crystal; symmetry; theory; Debye sound velocity vD [km/s]
Ag5Al6Ac2; P-3; ML-DFT-r2SCAN; 2.3
Sn4Ag6Sc3La3Ge2; P3m1; ML-DFT-r2SCAN; 2.6
AuPdBa4; Cmmm; ML-DFT-r2SCAN; 1.4
NiAl6Pd2; Fm-3m; ML-DFT-r2SCAN; 3.4
Al2IrGeSi; I4mm; ML-DFT-r2SCAN; 3.1
PdNi5; P3m1; ML-DFT-r2SCAN; 3.3
RuW2Ta2; I4/mmm; ML-DFT-r2SCAN; 2.9
MgZr3N4; I4/mmm; ML-DFT-r2SCAN; 5.8